Estimates for ideal, clean interfaces

the interface between Al(001) and VC(110) (rock salt type) was studied in ML-predicted r²SCAN+rVV10 (remark: this method has passed no lab check, and failed one on pairs that react), where its interface separation energy equals 3.65 J/m^2.
Within ML-predicted r²SCAN+rVV10, Pm-3n V3Si(100) on P-3m1 ZrTe2(0001) is found to have a work of separation per unit area of 1.66 J/m^2.
P63/mmc Tl(0001) on P63/mmc MnTe(0001) was studied in ML-predicted r²SCAN+rVV10 (remark: this method failed a lab check: work of separation), where its work of separation per unit area equals 0.5 J/m^2.
the inverse perovskite Ti3InN(110)/tetragonal CuInSe2(101) interface was studied in ML-predicted r²SCAN+rVV10 (remark: this method failed a lab check: work of separation), where its work of separation per unit area equals 3.16 J/m^2.
Within ML-predicted r²SCAN+rVV10, Im-3m W(100) on I4/mmm Ba2PbO4(110) (remark: this method failed a lab check: work of separation) is found to have a work of separation per unit area of 4.08 J/m^2.
Within ML-predicted r²SCAN+rVV10, Hf(0001) on SnO2(110) (rutile structure) (remark: this method failed a lab check: a work of adhesion's change between two substrates) is found to have an interface separation energy of 4.69 J/m^2.
the orthorhombic Pd2B(101)/tetragonal Ti5Te4(100) interface was studied in ML-predicted r²SCAN+rVV10, where its work of separation per unit area equals 1.15 J/m^2.
the monoclinic TaAs2(10-1)/CsCl-type YAg(111) interface was studied in ML-predicted r²SCAN+rVV10, where its work of separation per unit area equals 2.61 J/m^2.
Within ML-predicted r²SCAN+rVV10, the monoclinic Co2Al9(101)/hexagonal NbB2(0001) interface is found to have a work of separation per unit area of 4.57 J/m^2.
the hexagonal Hf5Ge3(0001)/tetragonal CoPt(100) interface was studied in ML-predicted r²SCAN+rVV10, where its work of separation per unit area equals 4.1 J/m^2.
Within ML-predicted r²SCAN+rVV10, the fluorite-type PtIn2(110)/hexagonal close-packed Os(0001) interface is found to have a work of separation per unit area of 3.23 J/m^2.
Within ML-predicted r²SCAN+rVV10, P63/mmc Co(10-11) on I4/mmm Rb2CaH4(001) (remark: this method failed a lab check: work of separation) is found to have a work of separation per unit area of 0.86 J/m^2.
the WC-type ZrTe(10-10)/tetragonal Sr2ZnN2(001) interface was studied in ML-predicted r²SCAN+rVV10 (remark: this method failed a lab check: work of separation), where its work of separation per unit area equals 0.66 J/m^2.
the tetragonal NbAs(103)/face-centered cubic Au(100) interface was studied in ML-predicted r²SCAN+rVV10, where its work of separation per unit area equals 1.99 J/m^2.
the cubic RuAl(110)/orthorhombic CuTe(001) interface was studied in ML-predicted r²SCAN+rVV10, where its work of separation per unit area equals 1.47 J/m^2.
the tetragonal Hf3Te2(001)/cubic Ar(111) interface was studied in ML-predicted r²SCAN+rVV10 (remark: this method failed a lab check: work of separation), where its work of separation per unit area equals 0.15 J/m^2.
the ferroelectric orthorhombic HfO2(210)/orthorhombic SrZnO2(100) interface was studied in ML-predicted r²SCAN+rVV10, where its work of separation per unit area equals 1.41 J/m^2.
Within ML-predicted r²SCAN+rVV10, the cubic AlAs(111)B/cubic AlP(111)A interface is found to have a work of separation per unit area of 2.86 J/m^2.
Within ML-predicted r²SCAN+rVV10, the MgCu2-type ZrW2(111)/orthorhombic perovskite LaCrO3(110) interface (remark: this method failed a lab check: work of separation) is found to have a work of separation per unit area of 2.88 J/m^2.
the sulvanite-type Cu3VSe4(100)/cubic SrTiO3(100) interface was studied in ML-predicted r²SCAN+rVV10, where its work of separation per unit area equals 1 J/m^2.
Within ML-predicted r²SCAN+rVV10, P63/mmc InGaO3(0001) on P42/mnm MgF2(101) is found to have a work of separation per unit area of 0.92 J/m^2.
the hexagonal La(0001)/body-centered cubic K(111) interface was studied in ML-predicted r²SCAN+rVV10, where its work of separation per unit area equals 0.58 J/m^2.
Within ML-predicted r²SCAN+rVV10, the rhombohedral AlF3(10-11)/orthorhombic Si2N2O(010) interface is found to have a work of separation per unit area of 1.52 J/m^2.
Within ML-predicted r²SCAN+rVV10, the orthorhombic ZrPtGe(001)/cubic VH2(111) interface is found to have a work of separation per unit area of 2.44 J/m^2.
the C49 HfGe2(021)/hexagonal CaAgAs(10-10) interface was studied in ML-predicted r²SCAN+rVV10 (remark: this method failed a lab check: work of separation), where its work of separation per unit area equals 1.62 J/m^2.
Within ML-predicted r²SCAN+rVV10, the hexagonal YSi2(10-10)/orthorhombic Nb2C(011) interface is found to have a work of separation per unit area of 2.58 J/m^2.
the hexagonal GaN(10-10)/orthorhombic K2PtS2(011) interface was studied in ML-predicted r²SCAN+rVV10, where its work of separation per unit area equals 0.63 J/m^2.
Within ML-predicted r²SCAN+rVV10, the interface between Rh(111) and LiGaO2(100) (β-NaFeO2 type) (remark: this method failed a lab check: a work of adhesion's change between two substrates) is found to have an interface separation energy of 2.07 J/m^2.
Within ML-predicted r²SCAN+rVV10, the cubic BaNbO3(111)/orthorhombic RbO(011) interface (remark: this method failed a lab check: work of separation) is found to have a work of separation per unit area of 0.61 J/m^2.
Within ML-predicted r²SCAN+rVV10, the cubic TaN(100)/bcc Cs(100) interface is found to have a work of separation per unit area of 0.44 J/m^2.
Within ML-predicted r²SCAN+rVV10, TiAl(101) on Ni2Si(210) (Co2Si structure) (remark: this method has passed no lab check, and failed one on pairs that react) is found to have an interface separation energy of 3.74 J/m^2.
R3m NiS(10-11) on I4/mmm Ca4As2O(001) was studied in ML-predicted r²SCAN+rVV10 (remark: this method failed a lab check: work of separation), where its work of separation per unit area equals 1.61 J/m^2.